Learned estimates of DFT results for real and hypothetical materials (not calculations):

We ran an ML model of the study of adsorption in HSE06 (starting from r2SCAN's structures) on Fe2PdZr2 (201) in P4/mbm, tetragonal and found that its HSE06 adsorption energy of O is -2.45 eV. We ran ML-r2SCAN+rVV10 on lanthanum sulfochloride (LaSCl) in P4/nmm, tetragonal and found that its average electron effective mass is 0.54 m_e. We ran ML-r²SCAN on a-Pt–Ti–Si (66 at.% Pt, 17 at.% Ti and 17 at.% Si) (remark: a learned potential made the glass; the modulus is about 15% above a fully relaxed glass's) and found that its E is 127 GPa. We ran ML-r2SCAN+rVV10 on AgAl6C3Cl7 in R-3m, rhombohedral and found that its hole effective mass is 2.22 m_e. We ran ML-r2SCAN+rVV10 with HSE06 band edges on hexagonal MoSe2(0001) deposited on tetragonal MnF2(100), fit 2 and found that its barrier height for holes going from MoSe2 to MnF2 is 1.96 eV. We ran an ML model of the study of adsorption in HSE06 (starting from r2SCAN's structures) on C3W2Zr2 (10-1) in C2/m, monoclinic and found that its HSE06 adsorption energy of Cl is -2.12 eV. We ran ML-r2SCAN+rVV10 with HSE06 band edges on a Na(110) coating on Ta3N5(011) and found that its electron barrier height is -0.17 eV. We ran ML-r2SCAN+rVV10 with HSE06 band edges on cubic LaSn3(110) on cubic Cu3TaSe4(110) (remark: this method failed a lab check) and found that its electron barrier height is 0.83 eV. When Li3Mo2NbO16Sc4 in P1, triclinic is calculated with ML-r2SCAN+U, the hole effective mass is 6.0 m_e. We ran ML-r²SCAN on ClF·HF in P2_1, monoclinic and found that its high-frequency dielectric constant ε∞ (r2SCAN) is 2.32. We ran ML-r²SCAN on K2Li14Zr3O14 in Immm (at 300 K) and found that its isotopically pure κph is 2.83 W/mK. We ran ML-r2SCAN with HSE06 band edges on the FeSn/GaN(0001) contact (remark: this method failed a lab check) and found that its electron barrier height is 0.83 eV. We ran ML-PBEsol on Fe3Hf3Nb2Ru2Sb5 (121) in Imm2, orthorhombic and found that its γ_surf is 1.91 J m-2. We ran ML-r2SCAN+U on a neutral Ba vacancy in BaBi2LaO6 in P4/mmm, tetragonal (Ba-rich) and found that its formation energy E_f is 6.33 eV. When AgVF6 in Amm2 is calculated with ML-r²SCAN, the hole effective mass is 4.6 m_e. We ran ML-r2SCAN with HSE06's shift on glassy LaSiTaOx (La:Si:Ta = 67:19:14) (remark: a learned potential made the glass; this method failed a lab check) and found that its predicted Tauc optical gap is 5.31 eV.